Formula & Symmetry & Case & Theory & Remark & Transition level above valence band (+1/0) [eV] \\
\hline
kesterite Cu2MgSnS4 & - & tin-on-magnesium antisite defect & ML-HSE06 & further charges may be stable & 0.91 \\
MgNb2O6 & P42/mnm & interstitial Nb & ML-r²SCAN with HSE06 band edges & further charges may be stable & 3.23 \\
Zn4(P2S6)3 & C2/m, monoclinic & arsenic substituting for sulfur & ML-DD-RSH-CAM & further charges may be stable & 1.15 \\
AgZn2GaSe4 & I-42m & Fe on Ga's site & ML-r²SCAN with HSE06 band edges & further charges may be stable & 0.07 \\
NaBF4 & I-4, tetragonal & fluorine vacancy & ML-HSE06 & further charges may be stable & 7.11 \\
Sr2GaTaO6 & I4/m, tetragonal & antimony substituting for oxygen & ML-r²SCAN with HSE06 band edges & further charges may be stable & 3.10 \\
C28H16Cu2FeN12 & P-1, triclinic & oxygen substituting for nitrogen & ML-HSE06 & further charges may be stable & 1.75 \\
CaW2O5 & P-3 & Cl on O's site & ML-HSE06 & further charges may be stable & 1.10 \\
Ca3BiN & Pm-3m, cubic & native calcium interstitial & ML-HSE06 & further charges may be stable & 0.99 \\
CaFe2O4-type CaCo2O4 & - & samarium substituting for calcium & ML-HSE06 & further charges may be stable; 4f levels left out & 2.43 \\
MgGeTe2 & R-3m, rhombohedral & antimony substituting for germanium & ML-r²SCAN+rVV10 with HSE06 band edges & further charges may be stable & 0.54 \\
Ag4SiO4 & P42/n, tetragonal & hydrogen interstitial & ML-r²SCAN with HSE06 band edges & further charges may be stable & 1.67 \\
CdV2O6 & C2/m, monoclinic & chlorine substituting for oxygen & ML-r²SCAN with HSE06 band edges & further charges may be stable & 2.24 \\
FeSi4As4 & P1, triclinic & tellurium substituting for arsenic & ML-DD-RSH-CAM & further charges may be stable & 1.64 \\
ZnTiO3 & R3c, rhombohedral & aluminum substituting for zinc & ML-r²SCAN with HSE06 band edges & further charges may be stable & 3.80 \\
InGaN2 & I-42d & Sn on Ga's site & ML-r²SCAN with HSE06 band edges & further charges may be stable & 1.48 \\